Values estimated by a neural network for real and hypothetical materials (not simulated directly).

When interstitial O in Ba6TiO8 (Fm-3m) is calculated with ML-HSE06 (remark: further charges may be stable), the transition level below conduction band (+1/0) is 3.28 eV.